Estimates for ideal, clean interfaces

* Li(110) (Im3̄m)/Au(100) (Fm3̄m): ML-predicted r2SCAN+rVV10 interfacial work of separation 3 J/m^2
* Bi₂SiO₅(110) (Cmc2₁)/Bi₂GeO₅(110) (Cmc2₁): ML-predicted r2SCAN+rVV10 interfacial work of separation 1.8 J/m^2
* LaTaO₄(100) (P2₁/c)/Mg₂Si(110) (Fm3̄m): ML-predicted r2SCAN+rVV10 interfacial work of separation 1 J/m^2
* I41/amd Sn(101) on P21/m TiS3(101): ML-predicted r2SCAN+rVV10 (remark: this method failed a lab check: work of separation) interfacial work of separation 0.5 J/m^2
* VNi₃(112) (I4/mmm)/InI(001) (Cmcm): ML-predicted r2SCAN+rVV10 (remark: this method failed a lab check: work of separation) interfacial work of separation 1.4 J/m^2
* Ir₂Si(100) (Pnma)/SrPd₅(0001) (P6/mmm): ML-predicted r2SCAN+rVV10 interfacial work of separation 3.7 J/m^2
* Ta₂C(011̄1) (P3̄m1)/W₅Si₃(101) (I4/mcm): ML-predicted r2SCAN+rVV10 interfacial work of separation 4.8 J/m^2
* Fm-3m LaS(100) on Pm-3m NdB6(111): ML-predicted r2SCAN+rVV10 interfacial work of separation 1.2 J/m^2